A fitted model's guesses for materials that may not exist (not calculations):

junction between AlGaAs (Al fraction 0.3125) and InAlAs (In fraction 0.5625) on a (001) GaAs substrate; ML-HSE06 with spin–orbit coupling (remark: this method failed a lab check); electron barrier from the first layer into the second: -0.23 eV
InAs/In0.4375Al0.5Ga0.0625As on GaAs(001); ML-HSE06 with spin–orbit coupling (remark: this method failed a lab check); electron barrier from the first layer into the second: 0.75 eV
junction between InGaAs (In fraction 0.4375) and Al₀.₅Ga₀.₅As₀.₀₆₂₅P₀.₉₃₇₅ on a (001) InP substrate; ML-HSE06 with spin–orbit coupling (remark: this method failed a lab check); electron barrier from the first layer into the second: 0.38 eV
junction between InGaAs (In fraction 0.375) and ZnMgS (Zn fraction 0.4375) on a (001) GaP₀.₈₇₅Sb₀.₁₂₅ substrate; ML-HSE06 with spin–orbit coupling (remark: this method failed a lab check); electron barrier from the first layer into the second: 0.63 eV
junction between GaAsSb (Sb fraction 0.3125) and AlAs on a (001) GaAs substrate; ML-HSE06 with spin–orbit coupling (remark: this method failed a lab check); electron barrier from the first layer into the second: -0.01 eV
junction between SiGe (Ge fraction 0.28125) and Si₀.₅₉₃₇₅Ge₀.₃₁₂₅Sn₀.₀₉₃₇₅ on a (001) Si substrate; ML-HSE06 with spin–orbit coupling (remark: this method failed a lab check); electron barrier from the first layer into the second: -0.01 eV
GaAs0.6875Sb0.3125/In0.0625Al0.75Ga0.1875As0.3125P0.6875 on GaAs(001); ML-HSE06 with spin–orbit coupling (remark: this method failed a lab check); electron barrier from the first layer into the second: -0.13 eV
junction between In₀.₃₇₅Ga₀.₆₂₅As₀.₁₈₇₅Sb₀.₈₁₂₅ and InAlAs (In fraction 0.3125) on a (001) GaAs₀.₃₁₂₅Sb₀.₆₈₇₅ substrate; ML-HSE06 with spin–orbit coupling (remark: this method failed a lab check); electron barrier from the first layer into the second: 0.23 eV
Al0.6875Ga0.3125As0.3125Sb0.6875/In0.0625Ga0.9375Sb on InAs(001); ML-HSE06 with spin–orbit coupling (remark: this method failed a lab check); electron barrier from the first layer into the second: -0.34 eV
junction between SiGe (Ge fraction 0.15625) and Si₀.₀₆₂₅Ge₀.₈₄₃₇₅Sn₀.₀₉₃₇₅ on a (001) GaAs substrate; ML-HSE06 with spin–orbit coupling (remark: this method failed a lab check); electron barrier from the first layer into the second: 0.56 eV
junction between AlGaN (Al fraction 0.875) and In₀.₁₈₇₅Al₀.₇₅Ga₀.₀₆₂₅N on a (0001) Al₀.₀₆₂₅Ga₀.₉₃₇₅N substrate; ML-HSE06 with spin–orbit coupling (remark: this method failed a lab check); electron barrier from the first layer into the second: -0.88 eV
Ge0.9375Sn0.0625/Si on InP(001); ML-HSE06 with spin–orbit coupling (remark: this method failed a lab check); electron barrier from the first layer into the second: -0.36 eV
junction between Zn₀.₃₇₅Cd₀.₆₂₅S₀.₀₆₂₅Se₀.₉₃₇₅ and InAlAs (In fraction 0.1875) on a (001) InP substrate; ML-HSE06 with spin–orbit coupling (remark: this method failed a lab check); electron barrier from the first layer into the second: 0.73 eV
junction between InAlP (In fraction 0.625) and In₀.₉₃₇₅Al₀.₀₆₂₅As₀.₇₅P₀.₂₅ on a (001) GaAs₀.₃₇₅P₀.₆₂₅ substrate; ML-HSE06 with spin–orbit coupling (remark: this method failed a lab check); electron barrier from the first layer into the second: -0.55 eV
junction between In₀.₄₃₇₅Ga₀.₅₆₂₅As₀.₁₈₇₅P₀.₈₁₂₅ and GaAsP (P fraction 0.875) on a (001) In₀.₂₅Al₀.₇₅As substrate; ML-HSE06 with spin–orbit coupling (remark: this method failed a lab check); electron barrier from the first layer into the second: -0.05 eV
junction between InAlAs (In fraction 0.375) and InAlAs (In fraction 0.0625) on a (001) GaP substrate; ML-HSE06 with spin–orbit coupling (remark: this method failed a lab check); electron barrier from the first layer into the second: -0.06 eV
junction between CdSSe (Se fraction 0.5625) and InAsP (P fraction 0.375) on a (001) In₀.₅Al₀.₅As substrate; ML-HSE06 with spin–orbit coupling (remark: this method failed a lab check); electron barrier from the first layer into the second: 0.01 eV
junction between InGaAs (In fraction 0.6875) and InAsP (P fraction 0.75) on a (001) GaAs substrate; ML-HSE06 with spin–orbit coupling (remark: this method failed a lab check); electron barrier from the first layer into the second: 0.26 eV
Cd0.625Mg0.375Te/In0.875Al0.125Sb on CdTe(110); ML-HSE06 with spin–orbit coupling (remark: this method failed a lab check); electron barrier from the first layer into the second: -0.67 eV
junction between GaAsSb (Sb fraction 0.4375) and ZnSe on a (110) GaAs substrate; ML-HSE06 with spin–orbit coupling (remark: this method failed a lab check); electron barrier from the first layer into the second: 0.01 eV
Zn0.4375Cd0.3125Mg0.25S0.125Te0.875/AlAs0.125Sb0.875 on GaSb(001); ML-HSE06 with spin–orbit coupling (remark: this method failed a lab check); electron barrier from the first layer into the second: 0.27 eV
junction between InAs and GaAsSb (Sb fraction 0.8125) on a (001) InP substrate; ML-HSE06 with spin–orbit coupling (remark: this method failed a lab check); electron barrier from the first layer into the second: 0.86 eV
junction between Hg₀.₁₈₇₅Cd₀.₈₁₂₅S₀.₈₇₅Se₀.₁₂₅ and InGaP (In fraction 0.875) on a (001) InP substrate; ML-HSE06 with spin–orbit coupling (remark: this method failed a lab check); electron barrier from the first layer into the second: 0.42 eV
In0.375Ga0.625As/In0.375Al0.625As0.9375Sb0.0625 on GaP0.8125Sb0.1875(110); ML-HSE06 with spin–orbit coupling (remark: this method failed a lab check); electron barrier from the first layer into the second: 0.13 eV